Machine-learning estimates, not calculations

We ran ML-estimated r2SCAN+rVV10 on P63/mmc InSe(0001) on Cmce LaOS(110) and found that its work of separation is 0.4 J m-2.
When Pm-3m TiIr3(111) on Fd-3m LaRh2(111) is calculated with ML-estimated r2SCAN+rVV10, the work of separation is 3.8 J m-2.
When Zr2Se (010)/hexagonal Co (10-10) is calculated with ML-estimated r2SCAN+rVV10, the work of separation is 3.6 J m-2.
We ran ML-estimated r2SCAN+rVV10 on InGaO3 (10-12)/Mg2Ge (110) and found that its work of separation is 1.8 J m-2.
When Cr (100)/CoSi (100) is calculated with ML-estimated r2SCAN+rVV10, the work of separation is 3.3 J m-2.
We ran ML-estimated r2SCAN+rVV10 on ZrSi (001)/PdCoO2 (0001) and found that its work of separation is 4.9 J m-2.
We ran ML-estimated r2SCAN+rVV10 on Fd-3m HfW2(100) on Cmc21 Ca3Ti2O7(100) (remark: this method failed a lab check: work of separation) and found that its work of separation is 2.3 J m-2.
We ran ML-estimated r2SCAN+rVV10 on CoAl2O4 (111)/K2PdCl6 (111) and found that its work of separation is 0.5 J m-2.
When P4/mmm TiAlN2(001) [rock salt (100)] on Cmcm NiB(110) is calculated with ML-estimated r2SCAN+rVV10, the work of separation is 3.1 J m-2.
When Gd2BiO2 (001)/CsF (100) is calculated with ML-estimated r2SCAN+rVV10 (remark: this method failed a lab check: work of separation), the work of separation is 0.7 J m-2.
When CrN (100)/MgMoN2 (10-12) is calculated with ML-estimated r2SCAN+rVV10, the work of separation is 2 J m-2.
We ran ML-estimated r2SCAN+rVV10 on CuAu(101) on HfC(110) (rock salt structure) (remark: this method has passed no lab check, and failed one on pairs that react) and found that its work of separation is 3.6 J m-2.
We ran ML-estimated r2SCAN+rVV10 on P-3m1 SiTe2(10-10) on F-43m GaAs(100) (remark: this method failed a lab check: work of separation) and found that its work of separation is 0.7 J m-2.
When Ir(111) on WO3(010) (monoclinic tungsten trioxide structure) is calculated with ML-estimated r2SCAN+rVV10 (remark: this method failed a lab check: a work of adhesion's change between two substrates), the work of separation is 0.6 J m-2.
We ran ML-estimated r2SCAN+rVV10 on Sb(0001) on MoB2(10−14) (rhombohedral MoB2 structure) (remark: this method has passed no lab check, and failed one on pairs that react) and found that its work of separation is 1.2 J m-2.
We ran ML-estimated r2SCAN+rVV10 on Nb3Ge (110)/HfMo2 (110) and found that its work of separation is 6.1 J m-2.
We ran ML-estimated r2SCAN+rVV10 on a film of Pb (001) on O-terminated PdCoO2 (0001) (remark: this method has passed no lab check, and failed one on pairs that react) and found that its work of separation is 2.3 J m-2.
We ran ML-estimated r2SCAN+rVV10 on Ca(001) on MoN(10−10) (δ-MoN structure) (remark: this method has passed no lab check, and failed one on pairs that react) and found that its work of separation is 2.2 J m-2.
We ran ML-estimated r2SCAN+rVV10 on TiB2 (0001)/MgSiAs2 (100) (remark: this method failed a lab check: work of separation) and found that its work of separation is 3.7 J m-2.
When Amm2 KNbO3(100) on R-3m NaTmS2(10-14) is calculated with ML-estimated r2SCAN+rVV10, the work of separation is 0.5 J m-2.
We ran ML-estimated r2SCAN+rVV10 on Ba4As2O (001)/ZnP2 (001) and found that its work of separation is 1 J m-2.
We ran ML-estimated r2SCAN+rVV10 on Mo3Ge (110)/Zn (0001) and found that its work of separation is 3.9 J m-2.
When CuSe2 (101)/CaCl2 (010) is calculated with ML-estimated r2SCAN+rVV10 (remark: this method failed a lab check: work of separation), the work of separation is 0.3 J m-2.
When Fe (111)/LaRh2 (111) is calculated with ML-estimated r2SCAN+rVV10, the work of separation is 2.8 J m-2.